Estimates for ideal, clean interfaces

- Pnma BaBr₂ (100) covered by I4/mmm OsAl₂ (001): surrogate r2SCAN+rVV10 interface separation energy 0.46 J/m^2
- P21/m HfTe3(001) on Fd-3m ZnFe2O4(100): surrogate r2SCAN+rVV10 (remark: this method failed a lab check: work of separation) interface separation energy 0.41 J/m^2
- Fm-3m Pb(111) on P63/mmc Ru(10-10): surrogate r2SCAN+rVV10 interface separation energy 2.86 J/m^2
- Fd3̄m Ge (100) covered by Pnnm Bi₂O₂S (110): surrogate r2SCAN+rVV10 interface separation energy 0.83 J/m^2
- I4̄ ZnGa₂S₄ (100) covered by Pm3̄m LaSn₃ (100): surrogate r2SCAN+rVV10 (remark: this method failed a lab check: work of separation) interface separation energy 1.09 J/m^2
- Cmce Ga (001) covered by P3̄1c Ti₆O (0001): surrogate r2SCAN+rVV10 interface separation energy 3.44 J/m^2
- R3̄m RbHoS₂ (0001) covered by P6₃/mmc Ti₂GaN (0001): surrogate r2SCAN+rVV10 (remark: this method failed a lab check: work of separation) interface separation energy 0.37 J/m^2
- I4/mmm HfH2(101) on P6/mmm YbSi2(10-11): surrogate r2SCAN+rVV10 interface separation energy 1.7 J/m^2
- Fm3̄m YB₁₂ (110) covered by P3̄m1 Ti₂O (0001): surrogate r2SCAN+rVV10 interface separation energy 6.07 J/m^2
- Fd3̄m Mg₂GeO₄ (111) covered by P6₃/mmc K₃P (101̄0): surrogate r2SCAN+rVV10 interface separation energy 1.59 J/m^2
- Fd-3m MgAl2O4(110) on Fm-3m LiBr(110): surrogate r2SCAN+rVV10 interface separation energy 0.92 J/m^2
- P4̄m2 Si₃Ge (112) [diamond structure (110)] covered by Fm3̄m Au (110): surrogate r2SCAN+rVV10 (remark: this method failed a lab check: work of separation) interface separation energy 2.36 J/m^2
- F4̄3m ZnS (100) covered by Aem2 Bi₂TeO₅ (100): surrogate r2SCAN+rVV10 interface separation energy 0.68 J/m^2
- Pm3̄m KZnF₃ (110) covered by Pnma SrHfO₃ (010): surrogate r2SCAN+rVV10 interface separation energy 1.01 J/m^2
- Fm3̄m GeTe (100) covered by P3₁12 V₆C₅ (0001): surrogate r2SCAN+rVV10 (remark: this method failed a lab check: work of separation) interface separation energy 1.85 J/m^2
- P6₃/mmc Hf (0001) covered by Pm3̄m TaIr₃ (111): surrogate r2SCAN+rVV10 interface separation energy 5.49 J/m^2